Machine-learning estimates, not calculations

The Nb_B–Ga_B center in h-BN in P6_3/mmc was studied in ML-HSE06, where its E_b for Ga_B[0] + Nb_B[+2] → (Ga_B-Nb_B)[+2] (energy released on pairing) equals 0.36 eV.
Within ML-predicted HSE06, the P_Zr–Hf_Zr center in monoclinic ZrO2 (remark: shallow levels aren't counted) is found to have a transition level ε(+1/−1) measured from the VBM of 4.11 eV.
Within surrogate HSE06, the H_i–I_N center in wurtzite GaN in P6_3mc is found to have an E_b for I_N[+2] + H_i[+1] → (I_N-H_i)[+3] (energy released on pairing) of -0.76 eV.
Within ML-HSE06, the Va_Al–Mo_Al center in wurtzite AlN is found to have an E_b for Mo_Al[+1] + Va_Al[−2] → (Mo_Al-Va_Al)[−1] (energy released on pairing) of 2.61 eV.
Be on Zr's site next to P on Zr's site in HfZrO4 in Pc (an ordered alloy) was studied in ML-estimated HSE06 (remark: shallow levels aren't counted), where its transition level ε(−1/−3) measured from the VBM equals 4.59 eV.
Within ML-estimated HSE06, the Li_i–Si_S center in 2H-WS2 in P6_3/mmc (remark: shallow levels aren't counted) is found to have a transition level ε(0/−1) measured from the VBM of 0.64 eV.
The Na_Ti–Cu_Ti center in rutile TiO2 in P4_2/mnm was studied in surrogate HSE06 (remark: shallow levels aren't counted), where its transition level ε(−4/−5) measured from the VBM equals 1.57 eV.
Within ML-estimated HSE06, the Ta_Sn–Ta_Sn center in α-SnO is found to have an E_b for Fermi energy at mid-gap (energy released on pairing) of -0.11 eV.